Source of all values: a machine-learned model estimating the named method's output, not calculations or measurements. Some random noise has been added.

Applied to one Ru atom in an interstitial position next to the Cd-on-Sn substitution in litharge-type SnO, ML-predicted HSE06 gives the pair binding energy (energy of the isolated neutral defects minus that of the neutral pair) as 0.8 eV.
ML-predicted HSE06 defect-defect binding energy for H at a site normally held by O directly beside a vacant O site in Si2N2O (remark: all defects neutral): 1.1 eV.
This section concerns Bi occupying one Sc site paired with the V_Sc defect at nearest-neighbour distance in bixbyite Sc2O3, whose binding energy (drop in energy from two distant neutral defects to one neutral pair) in ML-predicted HSE06 is 4.8 eV.
Applied to one Ni atom in an interstitial position as a nearest neighbour of one Nb atom in place of a host Ge atom in rutile GeO2, ML-predicted HSE06 gives the pair binding strength (energy by which the neutral pair lies below its separate neutral constituents) as 0.4 eV.
The short answer is that the ML-predicted HSE06 complex binding energy (sum of the two neutral formation energies minus that of the neutral pair) for a complex of the F-on-O substitution and the Sb_O substitutional defect at nearest-neighbour separation in Hf0.5Zr0.5O2 in hafnia's polar orthorhombic form, with Hf and Zr in alternate (001) planes is 2.15 eV.
If you need the pair dissociation energy (energy needed to split the neutral pair into isolated neutral defects) for the 1NN complex of the Sc_Si substitutional defect with H occupying one O site in SiO2 (P3221), ML-predicted HSE06 gives about 2.2 eV.
